Surrogate-model predictions

Formula; Symmetry; System; Method; Remark; Result
β-Si₃N₄; -; complex formed by a zirconium atom occupying a silicon lattice site and an aluminum atom occupying a silicon lattice site (Zr_Si–Al_Si); ML-estimated hybrid DFT (HSE06); shallow levels aren't counted; (2-/3-) triple acceptor level below the conduction band 0.29 eV
4H-SiC; -; complex formed by a scandium atom occupying a silicon lattice site and an oxygen atom occupying a carbon lattice site (Sc_Si–O_C); ML-estimated hybrid DFT (HSE06); shallow levels aren't counted; (1+/0) donor level below the conduction band 0.62 eV
HfZrO4; Pc; N on O's site next to interstitial Li, an ordered alloy; surrogate hybrid DFT (HSE06); shallow levels aren't counted; (2+/0) transition level below the conduction band 3.85 eV
alpha-Al₂O₃; -; complex formed by iron at an interstitial site and a silicon atom occupying an aluminum lattice site (Feᵢ–Si_Al); ML-predicted hybrid DFT (HSE06); shallow levels aren't counted; (4+/3+) transition level below the conduction band 7.06 eV